Estimated by a model fitted to DFT

* P6/mmm YGa2(11-20) on Imm2 Cu2SnTe3(101): ML-estimated r2SCAN+rVV10 interface separation energy 1.53 J/m^2
* Fm-3m Co2FeGa(100) on Fm-3m Co2MnSi(110): ML-estimated r2SCAN+rVV10 interface separation energy 4.36 J/m^2
* Hf3Ge(110)/ThTe(110): ML-estimated r2SCAN+rVV10 interface separation energy 2.65 J/m^2
* P-31c Ti3O(10-10) on P-421m BaTe3(100): ML-estimated r2SCAN+rVV10 (remark: this method failed a lab check: work of separation) interface separation energy 2.77 J/m^2